ML-r2SCAN+rVV10 gives K<sub>4</sub>Zr<sub>5</sub>O<sub>12</sub> (0001) in R-3m an E<sub>vac</sub> − E<sub>VBM</sub> of 4.38 eV. ML-r2SCAN with HSE06 band edges gives a W<sub>B</sub> center in β-B<sub>6</sub>O (defect formation energy minimized over growth conditions) (remark: further charges may be stable) an energy of defect formation with the Fermi level at the gap centre of 5.78 eV. ML-r²SCAN predicts that Zn<sub>5</sub>Cr<sub>4</sub>In in P312 has a plasma frequency ω<sub>p</sub> of 2.79 eV. ML-r²SCAN predicts that a W<sub>3</sub>Mg gate electrode on a-Al<sub>2</sub>O<sub>3</sub> (remark: a learned potential made the glass) has an unrelaxed interfacial separation energy per unit area of 2.00 J/m².